Crystal; Space group; Case; Method; Remark; Result
Ni4Pt5Zn; P4/mmm; -; ML-r2SCAN; -; Drude plasma frequency 6.2 eV
amorphous Ti57Si43 oxide; -; -; an ML model of a learned potential; -; density 3.1 g/cm³
tetragonal strontium palladium aluminum silicide Sr₂PdAl₄Si₃; P4̄m2; -; ML-r2SCAN; -; predicted band gap E_g 0.0 eV
NaSbO₃/CaSnO₃ heterojunction, coherently strained to (001)-oriented La₀.₅Y₀.₅AlO₃; -; -; an ML model of a dielectric-dependent hybrid+SOC; this method failed a lab check; E_c(CaSnO₃) - E_c(NaSbO₃) 1.7 eV
Zn2FeCuPd2Pt2; Pmc21; -; ML-r2SCAN; -; bulk modulus B 184 GPa
Al5In8Sb11P2; P-1; Sb and In on each other's sites, charge: 0; ML-r²SCAN+rVV10; -; ΔE for site exchange of a nearby atom pair 1.4 eV
Cu(111) on LiCl(001) (rock salt structure); -; -; ML-r²SCAN+rVV10; this method failed a lab check; work of separation W_sep 0.4 J/m²
amorphous Sb19Bi40S35Te6; -; -; ML-r²SCAN with HSE06's shift; "a learned potential made the glass; this method failed a lab check"; predicted Tauc band gap 0.9 eV
tetragonal yttrium titanium germanide YTiGe(001); I4/mmm; -; ML-r²SCAN+rVV10; -; work function Φ 2.9 eV
monoclinic zirconium vanadium selenide ZrV₂Se₄; Cm; interchange of one Zr atom and one V atom, charge: 0; ML-r²SCAN+rVV10; -; ΔE for site exchange of a nearby atom pair 0.7 eV
C-ended Ti₃AlC(001)/Cd(0001) interface; -; -; ML-r²SCAN+rVV10; this method failed a lab check; work of separation W_sep 1.6 J/m²
SiO₂/HfO₂ (amorphous, oxide dipole layer with Th/Pr = 75/25); -; -; ML-r2SCAN; "a learned potential made the glass; this method failed a lab check; the HfO2 is largely crystalline"; V_th shift -0.44 V
Al₂O₃-TiO₂-Y₂O₃ glass (molar ratio 38.3:49.6:12); -; -; ML-r²SCAN+rVV10; a learned potential made the glass; elastic modulus 135 GPa
monoclinic dysprosium manganese silicide Dy₂MnSi₃; Cm; -; ML-r2SCAN; -; E_f -0.7 eV/atom
Te₅₅Ga₂₄Hf₂₁ glass; -; -; ML-r²SCAN+rVV10; a learned potential made the glass; elastic modulus 37 GPa
rhombohedral intermetallic Pd₇Rh₆; R3̄m; -; ML-r2SCAN; -; shear modulus 82 GPa
rhombohedral barium cobalt oxide Ba₃Co₂O₆; R3m; -; ML-r²SCAN+U; -; E_f -2.2 eV/atom
ZrO₂-In₂O₃-SnO₂ glass (molar ratio 44.3:19.8:35.9); -; -; ML-r²SCAN+rVV10; a learned potential made the glass; density 6.2 g/cm³
amorphous Ta0.8Ge0.2O1.6 on GaN; -; -; ML-r²SCAN with hybrid band edges; "a learned potential made the glass; this method failed a lab check"; E_c(Ta₀.₈Ge₀.₂O₁.₆) - E_c(GaN) 1.2 eV
P6/mmm YB2(10-10) on P21/c HfO2(10-1); -; -; ML-r²SCAN+rVV10 with HSE06 band edges; this method failed a lab check; electron barrier height 1.5 eV
monoclinic sodium phosphate dibasic; P2₁/c; H self-interstitial, growth conditions most conducive to defect formation; ML-r²SCAN with HSE06 band edges; further charges may be stable; ΔH_f (E_F = E_VBM + E_g/2) 1.5 eV
NiSb(101̄1) contact to YF₃(010); -; -; ML-r²SCAN+rVV10 with HSE06 band edges; this method failed a lab check; electron barrier height 3.6 eV
tetragonal intermetallic Zr₆MnAu; I4/mmm; -; ML-r2SCAN; -; Drude plasma frequency 3.3 eV
orthorhombic intermetallic ZrV₂Ir; Ama2; -; ML-r2SCAN; -; predicted band gap E_g 0.0 eV